formula, space group, system, method, remark, result
monoclinic GaAl2Sb3, "Cc, #9", (021) facet, ML-r²SCAN, -, ionization potential 5.0 eV
Y3Ge5/GaP (100) metal-semiconductor junction, -, -, ML-r2SCAN with HSE06 band edges, this method failed a lab check, electron barrier 0.9 eV
C, P63/mmc, dilute W solute, ML-r2SCAN+rVV10, -, heat of solution from its element 4.8 eV
Y4Mg3S9, I41/amd, at 300 K, ML-r2SCAN+rVV10, -, isotopically pure lattice thermal conductivity 4 W/(m K)